Estimates, from a fitted model

# ML-estimated bandgap [electron volts]; ML-estimated bulk modulus B [GPa]; ML-estimated thermal conductivity κ [W/(m K)]; ML-estimated formation enthalpy [eV atom⁻¹]
SbO, 2.00, 38, 3.54, -1.2
NbO7IF6, 3.37, 15, 1.20, -1.3
SbH4CCl6, 4.23, 9, 1.06, -0.46
Cd3S2I2, 2.61, 28, 0.77, -0.71
InSc3O6, 5.14, 180, 8.9, -3.4
Ga2MgSe2O2, 3.05, 61, 3.39, -1.7
HoTaGeO6, 4.46, 180, 3.03, -3.0
Te0.95Mo0.05O2, 3.27, 50, 2.00, -1.2
Rb6CdBr8, 5.07, 14, 0.67, -1.9
HgBaSiSe4, 2.71, 31, 0.53, -1.1
NiCsH3, 2.78, 19, 8.5, -0.20
Ag2RbSbSe4, 1.68, 25, 0.397, -0.42
Ag2MgGeSe4, 1.85, 49, 0.51, -0.54
FNdTe, 1.56, 75, 2.35, -2.9
Ge0.1Pb0.9Se0.9O0.1, 0.40, 47, 0.74, -0.51
Ni4.8Cd7.2Ge17B8O58, 4.02, 140, 3.05, -2.0
Mg0.2Cd0.8Cr2S4 [Fd-3m, No. 227], 1.58, 100, 3.82, -0.9
ScH3BF3, 7.14, 26, 3.55, -2.1
Ag2Mg3La6S13, 2.67, 65, 1.17, -2.0
GdSbTe2O, 0.55, 48, 1.13, -1.5
Al0.33Ga0.67N, 4.10, 200, 32.7, -1.0
TaTlNa2S3, 1.38, 31, 2.42, -1.1
NiBiPtS3, 0.50, 69, 1.35, -0.44
Pb0.95In0.05Te0.55Se0.35S0.1, 0.37, 43, 0.85, -0.41
Si4P4Ni, 1.35, 100, 8.5, -0.34
Ti0.9Ge0.1O2, 3.23, 200, 4.09, -3.1
BaHBr3O9, 5.09, 26, 1.01, -0.61
GaSb0.4As0.6, 0.80, 67, 12.3, -0.32
SnS0.51Se0.49, 0.97, 37, 1.17, -0.49
Nb1.8SnSb0.2O6, 2.36, 110, 1.84, -2.5
BaRbH3, 4.33, 17, 2.43, -0.47
CrGaS0.75Te2.25, 0.64, 36, 1.43, -0.54